Estimates, from a fitted model

# ML-estimated compression modulus [GPa]
Sr0.37Yb0.1Er0.015F2.63: 21.2
Zr5Ti2: 92
TaPtGe: 207
SeW: 51
Cs2CrBr5: 11.3
Fe0.58Zn0.42O: 153
GdAlAsO0.95F0.05: 87
C2H10SiSn: 8.9